Machine-learning estimates for materials that may not exist (not calculations).

ML-r2SCAN+rVV10 predicts that Ac2ONCl in I-4m2 has a me* along c of 0.79 m_e.